Estimates for ideal, clean interfaces

Crystal	Theory	Remark	Work of separation [J/m²]
Pmn21 Cu2HgSiS4(010) on C2/c Nb2O5(001)	surrogate r2SCAN+rVV10	-	0.48
praseodymium hexaboride (111) (Pm-3m) on Ru<sub>2</sub>Si (010) (Pnma)	surrogate r2SCAN+rVV10	-	2.84
ruthenium diboride (100) (Pmmn) on Ba<sub>2</sub>ZnN<sub>2</sub> (101) (I4/mmm)	surrogate r2SCAN+rVV10	this method failed a lab check: work of separation	0.94
Cmcm Fe3Al2Si4(010) on P4/mmm TiAl(101)	surrogate r2SCAN+rVV10	-	3.01
titanium carbide (100) (Fm-3m) on titanium monoxide (201) (C2/m)	surrogate r2SCAN+rVV10	-	3.04
lanthanum tristannide (111) (Pm-3m) on selenium (10-10) (P3<sub>1</sub>21)	surrogate r2SCAN+rVV10	this method failed a lab check: work of separation	0.95
YRh<sub>2</sub> (100) (Fd-3m) on rubidium iodide (100) (Fm-3m)	surrogate r2SCAN+rVV10	this method failed a lab check: work of separation	0.77
Y<sub>3</sub>Ge<sub>4</sub> (001) (Cmcm) on tungsten (110) (Im-3m)	surrogate r2SCAN+rVV10	-	3.34
aluminum antimonide (111)A (F-43m) on SrCaSn (001) (Pnma)	surrogate r2SCAN+rVV10	-	1.11
Pm-3m Ni3Si(111) on I4/mmm Cs2HgO2(101)	surrogate r2SCAN+rVV10	this method failed a lab check: work of separation	0.44
V<sub>3</sub>B<sub>4</sub> (001) (Immm) on tungsten (110) (Im-3m)	surrogate r2SCAN+rVV10	-	5.2
cobalt (10-11) (P6<sub>3</sub>/mmc) on ZnPdF<sub>6</sub> (0001) (R-3)	surrogate r2SCAN+rVV10	this method failed a lab check: work of separation	2.83
potassium chloride (110) (Fm-3m) on silver aluminum selenide (101) (I-42d)	surrogate r2SCAN+rVV10	-	0.59
LaNi<sub>2</sub> (110) (Fd-3m) on LaZn (100) (Pm-3m)	surrogate r2SCAN+rVV10	-	2.62
silicon diselenide (010) (Ibam) on germanium dioxide (101) (P4<sub>2</sub>/mnm)	surrogate r2SCAN+rVV10	-	0.19
zinc sulfide (100) (F-43m) on SrN<sub>2</sub>O<sub>6</sub> (100) (Pa-3)	surrogate r2SCAN+rVV10	-	0.32